Approximate values from a learned model for real and hypothetical materials (not first-principles results)

| Compound | Theory | Remark | Density [g/cm^3] |
|---|---|---|---|
| a-SnO2–In2O3–ZnO (68.7 mol% SnO2, 22.7 mol% In2O3, 8.6 mol% ZnO) | ML-r²SCAN+rVV10 | a learned potential made the glass | 6.66 |
| Fe62Co7B31 metallic glass (at.%) | ML-r²SCAN | a learned potential made the glass | 7.23 |
| amorphous Ge34Se53Te13 | ML-r²SCAN+rVV10 | a learned potential made the glass | 4.47 |
| a-As57Sb7S36 (at.%) | ML-r²SCAN+rVV10 | a learned potential made the glass | 3.93 |
| a-(In2O3)0.453(ZnO)0.438(Al2O3)0.062(Ga2O3)0.047 | ML-r²SCAN+rVV10 | a learned potential made the glass | 6.23 |
| a-(SnO2)0.559(WO3)0.324(In2O3)0.073(Ga2O3)0.045 | ML-r²SCAN+rVV10 | a learned potential made the glass | 6.47 |
| amorphous Sn67Zn16Hf9In8 oxide | ML-r²SCAN+rVV10 | a learned potential made the glass | 6.79 |
| amorphous Sb44La16Te40 | ML-r²SCAN+rVV10 | a learned potential made the glass | 5.97 |
| a-Si0.52Ba0.29La0.19O0.84N0.52 | ML-r²SCAN+rVV10 | a learned potential made the glass | 4.56 |
| amorphous Fe80B8Co12 | ML-r²SCAN | a learned potential made the glass | 7.66 |
| a-(B2O3)0.342(SiO2)0.47(TiO2)0.188 | ML-r²SCAN+rVV10 | a learned potential made the glass | 2.21 |
| amorphous La83Ti14Bi3 oxide | ML-r²SCAN+rVV10 | a learned potential made the glass | 6.10 |
| a-(K2O)0.46(TiO2)0.54 | ML-r²SCAN+rVV10 | a learned potential made the glass | 3.10 |
| Fe69Nb16Si15 metallic glass (at.%) | ML-r²SCAN | a learned potential made the glass | 7.44 |
| a-B0.58Al0.25Zr0.17O0.73N0.57 | ML-r²SCAN+rVV10 | a learned potential made the glass | 3.09 |
| a-Si0.62Mg0.29B0.09O0.92N0.5 | ML-r²SCAN+rVV10 | a learned potential made the glass | 2.72 |
| a-ZrO2–HfO2–SiO2 (67 mol% ZrO2, 23 mol% HfO2, 10 mol% SiO2) | ML-r²SCAN+rVV10 | a learned potential made the glass | 6.13 |
| a-Si0.8W0.2O0.88N0.88 | ML-r²SCAN+rVV10 | a learned potential made the glass | 4.11 |
| a-(HfO2)0.611(Al2O3)0.292(Ta2O5)0.097 | ML-r²SCAN+rVV10 | a learned potential made the glass | 7.16 |
| a-Hf42Na12Se46 (at.%) | ML-r²SCAN+rVV10 | a learned potential made the glass | 8.57 |
| a-(SiO2)0.5(MgO)0.364(Al2O3)0.136 | ML-r²SCAN+rVV10 | a learned potential made the glass | 2.74 |
| a-(SiO2)0.747(CaO)0.2(Al2O3)0.053 | ML-r²SCAN+rVV10 | a learned potential made the glass | 2.49 |
| Fe75W4B21 metallic glass (at.%) | ML-r²SCAN | a learned potential made the glass | 8.05 |
| a-Ag28Al14Te34Se24 (at.%) | ML-r²SCAN+rVV10 | a learned potential made the glass | 6.10 |